Machine-learning estimates (not calculations).

ML-r2SCAN gives amorphous Se91La9 oxynitride with 27% N (remark: a learned potential made the glass) a formation energy of -1.32 eV/atom.
ML-r2SCAN predicts that melt-quenched amorphous silicon titanium oxide (Ti/(Si+Ti) = 0.28) (remark: a learned potential made the glass) has a formation energy of -2.94 eV/atom.
ML-r2SCAN predicts that amorphous Si81Y19 oxynitride with 14% N (remark: a learned potential made the glass) has a formation energy of -2.76 eV/atom.
ML-r2SCAN predicts that amorphous Si69Ta21Al10 oxynitride with 16% N (remark: a learned potential made the glass) has a formation energy of -2.56 eV/atom.
ML-r2SCAN+D3 predicts that melt-quenched amorphous Ga–As–S (6 at.% Ga, 37 at.% As and 57 at.% S) (remark: a learned potential made the glass) has a formation energy of -0.13 eV/atom.
ML-r2SCAN predicts that melt-quenched amorphous La0.46Al0.43Si0.11Ox (remark: a learned potential made the glass) has a formation energy of -3.40 eV/atom.
ML-r2SCAN+D3 gives melt-quenched amorphous Ge–As–S (6 at.% Ge, 22 at.% As and 72 at.% S) (remark: a learned potential made the glass) a formation energy of -0.06 eV/atom.
ML-r2SCAN predicts that melt-quenched amorphous Si-La-O-N (cation ratio Si:La = 81:19, N/(N+O) = 0.12) (remark: a learned potential made the glass) has a formation energy of -2.81 eV/atom.
ML-r2SCAN gives melt-quenched amorphous Si-Al-La-O-N (cation ratio Si:Al:La = 52:26:22, N/(N+O) = 0.39) (remark: a learned potential made the glass) a formation energy of -2.40 eV/atom.
ML-r2SCAN gives melt-quenched amorphous Si0.56La0.37Sr0.07Ox (remark: a learned potential made the glass) a formation energy of -3.29 eV/atom.
ML-r2SCAN+D3 predicts that melt-quenched amorphous Ga–Ge–As–Te–S (26 at.% Ga, 10 at.% Ge, 27 at.% As, 6 at.% Te and 31 at.% S) (remark: a learned potential made the glass) has a formation energy of -0.32 eV/atom.
ML-r2SCAN gives melt-quenched amorphous Si0.75Mg0.19Sc0.06Ox (remark: a learned potential made the glass) a formation energy of -2.95 eV/atom.
ML-r2SCAN+D3 gives melt-quenched amorphous Si–Sb–Te (27 at.% Si, 13 at.% Sb and 60 at.% Te) (remark: a learned potential made the glass) a formation energy of 0.01 eV/atom.
ML-r2SCAN+D3 gives melt-quenched amorphous Ga–Ge–Sb–Se–S (10 at.% Ga, 25 at.% Ge, 10 at.% Sb, 44 at.% Se and 11 at.% S) (remark: a learned potential made the glass) a formation energy of -0.26 eV/atom.
ML-r2SCAN+D3 predicts that melt-quenched amorphous Ga–Si–Se (33 at.% Ga, 55 at.% Si and 12 at.% Se) (remark: a learned potential made the glass) has a formation energy of -0.36 eV/atom.
ML-r2SCAN predicts that melt-quenched amorphous Ta-Si-Sr-O-N (cation ratio Ta:Si:Sr = 49:37:14, N/(N+O) = 0.18) (remark: a learned potential made the glass) has a formation energy of -2.62 eV/atom.